Compound & Method & Remark & Static dielectric constant \\
\hline
glassy 61SiO₂·22SnO₂·11ZnO·6TiO₂ & ML-r²SCAN & a learned potential made the glass & 6.69 \\
amorphous Ba56La25Ta19 oxide & ML-r²SCAN & a learned potential made the glass & 17.9 \\